Estimates, from a fitted model

compound | ML-estimated elastic constant c44 [gigapascals]
Ti₀.₉₅₈Nb₀.₁₁₂Si₀.₁₃₉₅Al₀.₇₉₀₅ (P4/mmm, no. 123): 87
InH₃S₃: 9.5
SrBrCl: 13.4
Ce₀.₄₉Er₀.₅₁: 25.2
HgPt₂: 44.5
Sr₀.₉₉Ba₀.₀₁: 9.8
CaCo₂: 39.0
SiPb: 33.0
Ir₀.₅₆Pd₀.₄₄: 157
F2: 1.66
Hf₂AlCo₂Cu₂P₃: 93
Na₀.₃K₀.₇SbO₃: 34.0
ordered Rb₀.₅Cs₀.₅Cl: 5.6
Ca3H2O8Pb2: 39.0
Co₀.₁₆Cu₀.₈₄: 70
Li₃Re₂Se₄Cl₂₇: 7.6
Rb6FeCl8: 6.4
ScMoOs₁₁: 179
LiBrO₃: 18.0
ordered Ga₀.₇₅Al₀.₂₅ (Fm3̄m, no. 225): 24.5
HoAgRh: 45.0
Ta₀.₂₄W₀.₇₆: 127
Fm-3m Fe0.02Ni0.98: 132
GdCdMn4: 55
Ba₂Dy₂Ge₂O₉: 43.1
Dy₂Sn₃O₉: 88
Ca₂BrN: 35.7
Ni₃.₀₄Al₀.₈₈Ta₀.₀₅₃₆P₀.₀₂₆₄: 126
CdBrF: 13.1
V₀.₉₉W₀.₀₁O₂: 94
Ca₆C₃N₈: 13.9
Tm₀.₉₂Ho₀.₀₈Ni₂Ge₂: 54